# Approximate values from a learned model for materials that may not exist (not simulated directly)

Calculations on tetragonal Ag2 Be1 Pb1 S4 (space group I-42m, #121) with ML-r2SCAN yield a static relative permittivity of 13.5.
Calculations on monoclinic Cu1 S4 Sc1 Si1 (space group C2/m, #12) with ML-r²SCAN and HSE06 yield a static relative permittivity of 10.3.
With ML-r2SCAN, we obtain for orthorhombic Cs3 Gd1 La2 O9 Sb2 (space group Cmcm, #63) a static relative permittivity of 14.5.
Calculations on MnPdS4 (space group Imma) with ML-r²SCAN and HSE06 yield a static relative permittivity of 17.4.